the SrGeO3/CaHf0.5Sn0.5O3 heterojunction, coherently strained to (001)-oriented KTaO3 was studied in an ML model of a dielectric-dependent hybrid with spin–orbit coupling (remark: this method failed a lab check), where its hole barrier from SrGeO3 into CaHf0.5Sn0.5O3 equals 0.74 eV.
Within ML-r2SCAN, Pt3Ga4 in C2/m is found to have an E_form of -0.62 eV atom⁻¹.
Within ML-r2SCAN, paired Ba-on-Ca and Ca-on-Ba antisites in Ba5Ca in Cmmm (charge: 0) is found to have a close anti-site pair energy of -0.10 eV.
Within ML-HSE06, substitutional bromine on the oxygen site in C2CaMgO6 in R-3 (remark: further charges may be stable) is found to have a (1−/0) acceptor level above the valence band of 4.73 eV.